- tetragonal Ag1 Hf4 Zn3 Zr4 [P4/mmm, tetragonal]: ML-r²SCAN free-carrier plasma frequency 3.1 eV
- Ta3Nb9Al3InSe24 [Pmmn]: ML-r2SCAN+rVV10 shear modulus 31 GPa
- orthorhombic As8 Cl1 F47 N8 O16 [Amm2, orthorhombic]: ML-HSE06+D3 formation energy per atom -1.5 eV/atom
- cubic O3 S1 Zr1 [Pm-3m, cubic]: ML-r2SCAN+rVV10 bulk modulus B 166 GPa
- orthorhombic Co2Si(001) grown on tetragonal SrO2(001): ML-r2SCAN+rVV10 (remark: this method failed a lab check) work of separation 3.6 J/m²
- trigonal GaSbH17C15N6 [P312, trigonal]: ML-r²SCAN hole mass 6 m₀
- hexagonal K3 La1 O9 Te2 [P63/mmc, hexagonal]: ML-r²SCAN shear modulus 33 GPa
- monoclinic As2 Bi1 K5 Si1 [P21/m, monoclinic], temperature: 300: ML-r²SCAN isotopically pure average lattice thermal conductivity at 300 K (r2SCAN, BTE) 0.4 W/(m·K)
- amorphous B78Ga22 oxide: ML-r2SCAN+rVV10 (remark: a learned potential made the glass) density 2.5 g/cm3
- tetragonal As2 O2 Ta1 [I4/mmm, tetragonal]: ML-r²SCAN shear modulus 47 GPa
- Hg in W at 550 K: ML-r²SCAN Gibbs energy of GB segregation -1.8 eV
- tetragonal Ag1 F6 Pb1 Tl1(110) surface [P42nm, tetragonal], from the bulk band edges: ML-r²SCAN ionisation energy 6.8 eV
- monoclinic C10 F4 Li4 N2 O2 [C2/c, monoclinic]: ML-r2SCAN+rVV10 hole mass 6 m₀
- Mg3ZnO4 [P-6m2], (11-20) surface: ML-r²SCAN surface energy γ 1.4 J/m²
- Sr3Sc2Mn3Si3SnSe17 [P-1]: ML-HSE06 estimated electronic band gap 1.7 eV
- Ca6Ga2As2Se5 [R3m]: ML-r2SCAN+rVV10 shear modulus 39 GPa